Formula	Space group	Method	Remark	Highest Γ-point phonon frequency [cm-1]
tetragonal Ca₁₄Mg₇Ni₃O₂₄	P4/mmm, No. 123	ML-r2SCAN+U	without LO-TO splitting	616
rhombohedral Ga₇Se₁₀	R32, No. 155	ML-r2SCAN+rVV10	without LO-TO splitting	303
K2In3Cl2F6	P21/c	ML-r2SCAN+U	without LO-TO splitting	478
monoclinic CuGa₃P₂Se₂	P2, No. 3	ML-r2SCAN+rVV10	without LO-TO splitting	372
monoclinic C₁₂H₁₆INO₂S	P2₁, No. 4	ML-r2SCAN meta-GGA	without LO-TO splitting	3166
triclinic NiAg₂H₁₂Ru	P-1, No. 2	ML-r2SCAN+U	without LO-TO splitting	2660
trigonal phosphorus (P)	P-3m1, No. 164	ML-r2SCAN+rVV10	without LO-TO splitting	480
orthorhombic Ba₃Ga₄B₂Se₁₂	Ama2, No. 40	ML-r2SCAN+rVV10	without LO-TO splitting	643
orthorhombic ZrTiGa₂Bi₂O₁₀	Ccc2, No. 37	ML-r2SCAN meta-GGA	without LO-TO splitting	814
monoclinic Gd₄TiNbO₇	C2/m, No. 12	ML-r2SCAN+U	without LO-TO splitting	583
rhombohedral Ac₃YO₆	R-3, No. 148	ML-HSE06 hybrid DFT	without LO-TO splitting	557
hexagonal YMgSi	P6₃/mmc, No. 194	ML-r2SCAN meta-GGA	without LO-TO splitting	358
Mg3Sc21Zn24SbN7	Fd-3m	ML-r2SCAN meta-GGA	without LO-TO splitting	503
monoclinic Li₂Ni₂PdO₆	C2/m, No. 12	ML-r2SCAN+U	without LO-TO splitting	616
monoclinic Mg(NO₃)₂·2H₂O	P2₁/c, No. 14	ML-r2SCAN+rVV10	without LO-TO splitting	3718
monoclinic Al₅Bi₅C₄O₂₄	C2/m, No. 12	ML-r2SCAN meta-GGA	without LO-TO splitting	1528
triclinic BeCdGaCu₂SiP₁₁	P-1, No. 2	ML-r2SCAN+rVV10	without LO-TO splitting	546
tetragonal Mg₂SnGeN₄	I-42m, No. 121	ML-r2SCAN meta-GGA	without LO-TO splitting	712
Sr2GdNbO6	R3	ML-r2SCAN meta-GGA	without LO-TO splitting	771
orthorhombic Ag₅InF₈	Pna2₁, No. 33	ML-r2SCAN meta-GGA	without LO-TO splitting	472
cubic Sm₃Y₅O₁₂	Ia-3d, No. 230	ML-r2SCAN meta-GGA	without LO-TO splitting	665
triclinic CuCd₂(PO₄)₂	P-1, No. 2	ML-r2SCAN meta-GGA	without LO-TO splitting	1116
monoclinic Cr₂Te₅	C2/m, No. 12	ML-r2SCAN+rVV10	without LO-TO splitting	244
trigonal La₉Al₅O₂₁	P312, No. 149	ML-r2SCAN meta-GGA	without LO-TO splitting	818